{"formula": "Pnma MoO3(100) on P3121 Te(10-10)", "xc": "ML-r2SCAN+rVV10 with HSE06 band edges", "valence offset (film less substrate) [eV]": -3.09}